(2-1-13) LiY7Ir16O48 surface (space group No. 157)
functional: ML-BEEF-vdW, on RPBE's structures
OOH adsorption energy (BEEF-vdW): 3.25 eV

(010) IrIn2 surface (space group No. 70)
functional: ML-RPBE
CO adsorption energy using the revised PBE functional of Hammer, Hansen and Nørskov: -1.41 eV

TaW3 (space group R-3m), (01-15) surface
functional: an ML model of the study of adsorption in HSE06+D4 (starting from r²SCAN's structures)
ΔE_S* (HSE06+D4): -3.37 eV

Ag2InTe3 (space group Imm2), (010) surface
functional: ML-r2SCAN
r2SCAN Ead(CH3): 0.78 eV

(311) Li2FeRh5B2 surface (space group No. 127)
functional: ML-RPBE
C adsorption energy (RPBE): 1.35 eV

(001) CaIr2As2 surface (space group No. 129)
functional: ML-RPBE
O adsorption energy (RPBE): 0.18 eV

(010) Ag2HgGeSeS3 surface (space group No. 8)
functional: an ML model of the study of adsorption in HSE06 (starting from r²SCAN's structures)
adsorption energy E_ads of CO calculated with the HSE06 hybrid functional: -0.27 eV

LaTa14Nb3Ir2 (space group I4/mmm), (102) surface
functional: ML-r2SCAN
r2SCAN Ead(CO): -3.44 eV